ML-r2SCAN gives Ba2SrAs2O8 [R-3m] a predicted band-gap energy of 5.19 eV. ML-PBEsol+U gives thallium cobalt silver fluoride (TlCo4Ag2F13) [C2/c] a total (electronic + ionic) dielectric constant of 9.0. ML-r2SCAN predicts that a solid solution of lithium in copper at a temperature of 650 K has a ΔG_seg (bulk → GB) of -0.24 eV. ML-r²SCAN and HSE06 gives GaCu2ScSr2O7 [I4mm] an electronic contribution to the dielectric constant of 4.31. ML-r²SCANh predicts that Al3ErSrGeO3N4 [P6_3mc] has an electronic contribution to the dielectric constant of 4.05. ML-r²SCAN with hybrid band edges gives amorphous Al0.7Sn0.3O1.65 on monolayer WSe2 (remark: a learned potential made the glass; this method failed a lab check) a conduction band offset (insulator relative to the semiconductor) of -0.46 eV. ML-r2SCAN gives praseodymium nickel silicide (PrNi6Si4) [R3] an elastic shear modulus of 63 GPa. ML-r²SCAN+rVV10 gives Sr5Hf4 [Cmce] (remark: without LO-TO splitting) a highest Γ-point phonon frequency of 171 cm^-1. ML-HSE06+SOC predicts that In0.25Ga0.75As0.3125Sb0.6875/In0.875Al0.0625Ga0.0625As on Al0.8125Ga0.1875Sb(001) (remark: this method failed a lab check) has an Ec(second layer) - Ec(first layer) of -0.39 eV. ML-r2SCAN gives a pair of Al_Pt and Pt_Al antisite defects in Ba-Pt-Al compound BaPt2Al9 [P6/mmm] (charge: 0) a formation energy of a pair of neighbouring anti-site defects of 2.21 eV. ML-r²SCAN+rVV10 with HSE06 band edges gives P4/mmm CoPt(101) on I-42m Cu2CdSnTe4(001) (remark: this method failed a lab check) a barrier height ΦBn of 0.21 eV. ML-r²SCAN+rVV10 predicts that zirconium lead oxide glass (Pb/(Zr+Pb) = 0.33) (remark: a learned potential made the glass) has a per-atom formation energy of -3.04 eV/atom.